Surrogate-model predictions

3C-SiC, In atom occupying a Si site beside C replacing a Si atom by ML-HSE06 → defect-pair binding energy for C_Si(0) + In_Si(0) → C_Si–In_Si(0) 0.51 eV
corundum (Al2O3), W-on-Al substitution paired with Br occupying one O site at nearest-neighbour distance by ML-predicted HSE06 → charge-conserving binding energy for Br_O(-1) + W_Al(-2) → Br_O–W_Al(-3) 1.87 eV